Values estimated by a neural network for real and hypothetical materials (not first-principles results):

TiO2 (titanium dioxide) in C2/m, interstitial hydrogen atom (H_i) | an ML model of the study of a defect (r²SCAN, against HSE06's band edges, with one trapped carrier's self-interaction removed) (remark: further charges may be stable) | defect's formation energy in mid-gap, under the growth that favours it: -0.44 eV